Calculated results with some random noise added

approximate HSE06 gives a Sr_Hf substitution in o-HfO2 [Pca21] (remark: the host may rearrange around Sr_Hf(+1)) a +1/0 level below the conduction band minimum of 5.1 eV.
approximate HSE06 predicts that Ga on Mg's site next to a vacancy of O in rock-salt MgO has an energy of the +3/+2 transition below the conduction band bottom of 4.34 eV.
approximate HSE06 predicts that the O-on-N substitution and a vacancy left by a missing Si atom side by side in orthorhombic Si2N2O (remark: O_N–v_Si can rearrange into a lower defect) has a distance of the -1/-2 level below the conduction band of 3.17 eV.
approximate HSE06 predicts that N on O's site next to interstitial F in α-quartz SiO2 (remark: N_O–F_i can rearrange into a lower defect) has a 0/-1 level below the conduction band minimum of 2.78 eV.
approximate HSE06 gives Sn in place of one Ga atom beside substitutional F on the O sublattice in beta-Ga2O3 a CBM-referenced depth of ε(+2/0) of 0.41 eV.